Estimates from a network trained on simulations for materials that may not exist (not first-principles results)

Formula & Theory & Remark & Work of separation [J m⁻²] \\
\hline
two-layer Sb4Te3Se3 slab & ML-r²SCAN+rVV10 & this method failed a lab check & 0.31 \\